Estimates for ideal, clean interfaces

Crystal  Theory  Separation work [J/m2]
Fd-3m LuRh2(111) on Pm-3m ThTe(111)  estimated r2SCAN+rVV10  4.26